These calculated values have been blurred a little, so none is exact

Calculations on S on O's site next to interstitial Cu in monoclinic HfO2 [P21/c] with approximate HSE06 hybrid DFT (remark: a level of S_O–Cu_i may be missing) yield a (1+/1-) defect level above the top of the valence band of 4.64 eV. Calculations on Mg replacing Si paired with Sc replacing Si in 4H-SiC with approximate HSE06 hybrid DFT yield a pair binding energy for Fermi energy at the valence band edge (energy released on pairing) of 0.15 eV. With approximate HSE06 hybrid DFT, we obtain for Ti on Al's site next to Zr on Al's site in α-Al2O3 [R-3c] a pair binding energy for (Ti$_{Al}$-Zr$_{Al}$)$^{0}$ from Ti$_{Al}^{0}$ + Zr$_{Al}^{0}$ (energy released on pairing) of 1.32 eV.